According to ML-r2SCAN+rVV10, AgScSe2 [R3m] has an estimated E$_{gap}$ of 1.15 eV.
According to ML-rev-vdW-DF2, tetragonal Sn$_{2}$SbTe [P4/mmm, #123] has an estimated E$_{gap}$ of 0.00 eV.